# Estimates from a network trained on simulations for real and hypothetical materials (not simulated directly)

* Hf3Ni3Bi4 (space group #220): ML-r2SCAN, quasi-harmonic to first order mean linear thermal expansion coefficient at 300 K from r2SCAN 12 ppm/K
* Pr3ZrB5O14 (space group #2): ML-r²SCAN orientation-averaged linear expansion coefficient α(300 K) 7 ppm/K
* Sr2BiMn3O7 (space group #47): ML-r2SCAN, quasi-harmonic to first order mean linear thermal expansion coefficient at 300 K from r2SCAN 13 ppm/K
* Y3Al5O12 (space group #6): ML-r²SCAN orientation-averaged linear expansion coefficient α(300 K) 6 ppm/K
* Sr3In2O6 (space group #26): ML-r2SCAN, quasi-harmonic to first order mean linear thermal expansion coefficient at 300 K from r2SCAN 11 ppm/K
* K3AlTe3 (space group #14): ML-r2SCAN+rVV10 orientation-averaged linear expansion coefficient α(300 K) 27 ppm/K
* Ta2GaC (space group #194): ML-r²SCAN orientation-averaged linear expansion coefficient α(300 K) 7 ppm/K
* GaAl2V3S12 (space group #5): ML-r2SCAN, quasi-harmonic to first order mean linear thermal expansion coefficient at 300 K from r2SCAN 16 ppm/K
* Ca2ReGe2 (space group #123): ML-r2SCAN, quasi-harmonic to first order mean linear thermal expansion coefficient at 300 K from r2SCAN 12 ppm/K
* CaCuAl (space group Pbcm): ML-r2SCAN, quasi-harmonic to first order mean linear thermal expansion coefficient at 300 K from r2SCAN 16 ppm/K
* Sr5Ge3 (space group #130): ML-r²SCAN orientation-averaged linear expansion coefficient α(300 K) 16 ppm/K
* Sc12C5N (space group C2/m): ML-r²SCAN orientation-averaged linear expansion coefficient α(300 K) 7 ppm/K